README: all listed values are machine-learned estimates of what the stated method would give and should not be cited as calculations or measurements. Some random noise has been added.

The segregation energy (energy change on moving the dopant from inside the semiconductor to its most stable interface site) obtained with surrogate r2SCAN for the Ru2Si (Co2Si type)/Ge(111) interface with an interstitial Pd atom (remark: an idealized interface) is -1.82 eV.
Going by surrogate r2SCAN, the segregation energy (final minus initial energy as the dopant leaves the semiconductor interior for the best interface site) for W at an interstitial site at the boundary between Si(111) and a film of Zr2Si (relaxed from COD 2310931) (remark: an idealized interface) should be -2.8 eV.
Note that the surrogate r2SCAN interfacial dopant segregation energy for substitutional Be where CrGe meets Si(111) (remark: an idealized interface) is about -2.39 eV.
The surrogate r2SCAN prediction for the dopant segregation energy (positive if the dopant prefers the semiconductor interior to every interface site) of one Ru atom in an interstitial position at the BaGe/Si(111) interface (remark: an idealized interface) is -1.66 eV.
With exchange and correlation described by surrogate r2SCAN, the interface segregation energy for an interface between amorphous Ba0.8La0.2O1.1 and Si(001) containing the Be_Si substitutional defect (remark: an idealized interface; a learned potential made the glass) is -1.9 eV.
The surrogate r2SCAN data give the segregation energy per atom (most stable interface position minus a position inside the semiconductor) for the As_Si substitutional defect at the boundary between Si(111) and a film of CuGa2 (remark: an idealized interface) as about -0.56 eV.
We consider B substituting for Si located at the Si(110)/HfGa3 boundary (remark: an idealized interface), for which the surrogate r2SCAN segregation energy (final minus initial energy as the dopant leaves the semiconductor interior for the best interface site) is -0.8 eV.
Evaluating the interfacial dopant segregation energy for the C_Si substitutional defect located at the Si(001)/BaSi6 boundary (remark: an idealized interface) with surrogate r2SCAN gives 0.29 eV.
The surrogate r2SCAN data give the interfacial segregation energy for N on the Si sublattice at the SiGe3(001) face beneath a layer of amorphous ZrO1.71N0.19 (remark: an idealized interface; a learned potential made the glass) as -2.3 eV.
The segregation energy per dopant atom that surrogate r2SCAN assigns to interstitial Ta where LaSn3 meets Si(110) (remark: an idealized interface) is about -2.0 eV.
We consider the S interstitial sitting between the Sr film and the Ge(111) surface (remark: an idealized interface), for which the surrogate r2SCAN best-site segregation energy (interface minus semiconductor interior) is -3.02 eV.
Within surrogate r2SCAN, the segregation energy (energy change on moving the dopant from inside the semiconductor to its most stable interface site) for W at an interstitial site at the Re/SiGe(001) interface (remark: an idealized interface) comes to -3.0 eV.
For an interface between NbSi2 and Ge(110) containing an extra N atom between lattice sites (remark: an idealized interface), the interfacial segregation energy (energy at the preferred interface site, taking the semiconductor interior as zero) expected from surrogate r2SCAN is about -2.67 eV.
The short answer is that the surrogate r2SCAN dopant segregation energy (best interface site relative to the semiconductor interior, negative if the interface is preferred) for P occupying one Si site sitting between the amorphous SnO2 film and the Si(001) surface (remark: an idealized interface; a learned potential made the glass) is -0.6 eV.
This section concerns the Mn_i defect at the Ge(110) face beneath a layer of GdSi (remark: an idealized interface), whose interface segregation energy (referenced to the dopant inside the semiconductor, negative if the best interface site attracts it) in surrogate r2SCAN is about -3.51 eV.
For the minimum segregation energy (interface minus semiconductor interior, at the most favourable site) for substitutional Zn on the Si site located at the SiGe(001)/alpha-FeSi2 boundary (remark: an idealized interface), the surrogate r2SCAN value is -1.47 eV.
With exchange and correlation described by surrogate r2SCAN, the segregation energy (best interface site versus semiconductor bulk, negative values favour pile-up) for substitutional Ga on the Ge site in the interfacial region of RhSi/Ge(110) (remark: an idealized interface) is -0.8 eV.
Question: For interstitial O in the interfacial region of amorphous Lu0.8Nb0.2O1.7/Ge(001) (remark: an idealized interface; a learned potential made the glass), what is the best-site segregation energy in surrogate r2SCAN? Answer: -1.1 eV.
